Estimates for ideal, clean interfaces

Fe(110) on CaWO4(112) (scheelite structure) by ML-estimated r2SCAN+rVV10 (remark: this method failed a lab check: a work of adhesion's change between two substrates) → reversible work per unit area to separate the interface into two free surfaces 1.09 J/m^2
Ga₂Te₅ (100)/Cs₂Se₃ (110) interface by ML-estimated r2SCAN+rVV10 → work per unit area to separate the interface into two free surfaces 0.53 J/m^2
TbHg (110)/NiMnSb (111) interface by ML-estimated r2SCAN+rVV10 → work per unit area to separate the interface into two free surfaces 2.61 J/m^2
AgMg (110)/AlPO₄ (101̄2) (berlinite type) by ML-estimated r2SCAN+rVV10 (remark: this method failed a lab check: a work of adhesion's change between two substrates) → reversible work per unit area to separate the interface into two free surfaces 0.78 J/m^2
Be (0001)/KBr (001) (rock salt type) by ML-estimated r2SCAN+rVV10 (remark: this method failed a lab check: a work of adhesion's change between two substrates) → reversible work per unit area to separate the interface into two free surfaces 0.33 J/m^2
Pm-3n V3Ge(111) on P-3m1 NiTe2(0001) by ML-estimated r2SCAN+rVV10 → work per unit area to separate the interface into two free surfaces 2.95 J/m^2
Pm-3m FeNi3(100) on Fm-3m Cu(110) by ML-estimated r2SCAN+rVV10 → work per unit area to separate the interface into two free surfaces 4.08 J/m^2
NiSb (101̄0)/hexagonal NbN (101̄1) interface by ML-estimated r2SCAN+rVV10 → work per unit area to separate the interface into two free surfaces 2.43 J/m^2